Estimated by a model fitted to DFT

With ML-r2SCAN+rVV10, we obtain for Pm-3m Ni3Ge(110) on R-3c InF3(0001) (remark: this method failed a lab check: work of separation) a work per unit area to separate the interface into two free surfaces of 1.3 J/m².
With ML-r2SCAN+rVV10, we obtain for Pm-3m HfIr3(111) on Pm-3m ZrIr3(100) a work per unit area to separate the interface into two free surfaces of 5.3 J/m².